Estimates from a network trained on simulations

[ML-DFT-r2SCAN] Ni9Rh2O13 (nickel rhodium oxide) (C2/m, monoclinic): estimated band gap = 0.00 eV
[ML-DFT-r2SCAN] TaAsSeS glass (atomic ratio Ta:As:Se:S = 11:7:67:15) (remark: a learned potential made the glass): static dielectric constant = 10.3
[ML-r2SCAN+rVV10, quasi-harmonic to first order] Nb3Al2N (niobium aluminum nitride) (P4_132, cubic): mean linear thermal expansion at 300 K by r2SCAN = 6.5 10⁻⁶/K
[ML-DFT-r2SCAN] SrTi4Ge7Pt7 (C2/m), (111) surface: surface energy = 1.25 J/m²
[ML-DFT-r2SCAN] Cs2KYBr6 (cesium potassium yttrium bromide) (P2_1/c, monoclinic), (010) surface plane: ionization energy = 6.66 eV
[ML-RPBE] ThAsSe (P4/nmm, tetragonal), (001) surface plane: adsorption energy of N by RPBE = 0.95 eV
[ML-DFT-PBEsol] Y4Ti9Si2C7 (P-6m2): phonon-limited resistivity at 300 K = 48 μΩ cm
[ML-DFT-r2SCAN] VIr on top of silicon (110): interface energy = 0.27 J/m²
[ML-DFT-r2SCAN] Bi4V4ZrHf3O24 (I4/mcm, tetragonal), (105) surface plane: ionization energy = 7.01 eV
[ML-r2SCAN+rVV10] C8H6BrN (P-1, triclinic), (10-1) surface plane: surface energy = 0.11 J/m²
[ML-DFT-r2SCAN] GdNi2B2 (gadolinium nickel boride) (C2/c, monoclinic): formation energy = -0.53 eV per atom
[ML-r2SCAN+U] Rb5Ca3Sb2O10 (P1) (remark: without LO-TO splitting): highest zone-center phonon = 642 cm⁻¹
[ML-HSE06+SOC] Al0.3125Ga0.6875As/Al0.6875Ga0.3125As on GaAs(001) (remark: this method failed a lab check): electron barrier from the first layer into the second = 0.02 eV
[ML-r2SCAN+rVV10 with HSE06 band edges] P4/mmm CuAu(101) on P21/c ZnAs2(100) (remark: this method failed a lab check): electron barrier = 0.55 eV
[ML-DFT-PBEsol] CuCo2S4 (Fd-3m), (331) surface: surface energy = 1.10 J/m²
[ML-DFT-r2SCAN] AlLiB2O5 (C2/c, monoclinic): formation energy = -2.74 eV per atom
[ML-HSE06+SOC] In0.5Al0.1875Ga0.3125As/Al0.1875Ga0.8125As on GaAs(001) (remark: this method failed a lab check): electron barrier from the first layer into the second = 0.33 eV
[ML-DFT-HSE06] Bi2GeS5 (P21/c), Ge on S's site (remark: further charges may be stable): transition level above valence band (+1/0) = 1.32 eV
[ML-HSE06+SOC] junction between gallium arsenide and In0.125Ga0.875As0.5625P0.4375 on GaAs0.5625P0.4375(001) (remark: this method failed a lab check): electron barrier from the first layer into the second = 0.09 eV
[ML-DFT-HSE06] Fe2O7Se2 (P-3m1, trigonal): estimated band gap = 3.28 eV
[ML-DFT-r2SCAN] Hf3W/hafnium oxide (remark: a learned potential made the glass): unrelaxed work of separation = 3.78 J/m²
[ML-r2SCAN+rVV10] monolayer antimonene on Ru(0001): unrelaxed work of separation = 1.94 J/m²
[ML-r2SCAN+U] TaMoO4 (Cmmm), (100) surface: surface energy = 1.21 J/m²
[an ML model of the study of a defect (r2SCAN, against HSE06's band edges)] TlInO2 (R-3m), Ge on In's site (remark: further charges may be stable): defect's formation energy in mid-gap, under the growth that favours it = 0.74 eV